Estimated by a model fitted to DFT

## crystalline InGaZnO4, with Ga and Zn ordered in rows, As on O's site next to Sb on Ga's site
ML-predicted HSE06 results
binding energy (positive if they attract) (As_O(+5) + Sb_Ga(+2) → As_O–Sb_Ga(+7)): -2.73 eV

## ferroelectric orthorhombic HfO2, Mg substituting for Hf and Mo on the Hf sublattice on neighbouring sites
ML-HSE06 results
remark: shallow levels aren't counted
-5/-6 level below the conduction band minimum: 0.26 eV